# Approximate values from a learned model for real and hypothetical materials (not simulated directly)

[ML-DFT-r2SCAN] tetragonal Ca3GaN3 [P4/mmm]: mean linear thermal expansion at 300 K = 12.3 ppm/K